ZnAsS (RT): ML-estimated compression modulus = 43.1 GPa

# room-temperature ML-estimated bulk modulus for SiNiO3
value = '142 GPa'

# ML-estimated bulk modulus B of Tm3PrO6 (P2_1/m, no. 11): 99 GPa

Moreover, DyMnS3 has an ML-estimated bulk modulus of 86 GPa.

The ML-estimated bulk modulus K of KAs3 is 14 GPa.

Co2AgS4 — ML-estimated incompressibility: 90 GPa

F2 is characterized by an ML-estimated bulk modulus K of 4.33 GPa.